Estimated by a model fitted to DFT

Q: What does ML-estimated hybrid DFT (HSE06) give for a magnesium dopant on a hafnium site neighboring an iron dopant on a hafnium site in polar orthorhombic hafnium oxide [Pca2_1]?
A: The E_bind (> 0 is attractive) for (Fe(Hf)-Mg(Hf))[0] from Fe(Hf)[0] + Mg(Hf)[0] is 0.8 eV.

Q: What does ML-predicted hybrid DFT (HSE06) give for an iron interstitial defect neighboring carbon on the silicon site in 4H-silicon carbide?
A: The E_bind (> 0 is attractive) for (C(Si)-Fe(i))[0] from C(Si)[0] + Fe(i)[0] is 0.91 eV.

Q: What does ML-predicted hybrid DFT (HSE06) give for a carbon interstitial defect neighboring a rhenium dopant on an aluminum site in theta-alumina (remark: shallow levels aren't counted)?
A: The trap level E_t − E_v (4+/3+) is 0.64 eV.

Task: estimate the estimated hybrid DFT (HSE06) result for a sodium interstitial defect neighboring substitutional selenium in diamond cubic silicon.
Answer: E_bind (> 0 is attractive) for Fermi level at the valence band maximum -0.75 eV

Q: What does ML-estimated hybrid DFT (HSE06) give for a carbon interstitial defect neighboring a zinc dopant on a gallium site in α-gallium nitride?
A: The E_bind (> 0 is attractive) for Fermi level at the valence band maximum is 1.48 eV.

Task: estimate the ML-hybrid DFT (HSE06) result for a lithium interstitial defect neighboring a tin dopant on a gallium site in β-gallium oxide (remark: shallow levels aren't counted).
Answer: trap level E_t − E_v (2+/0) 4.13 eV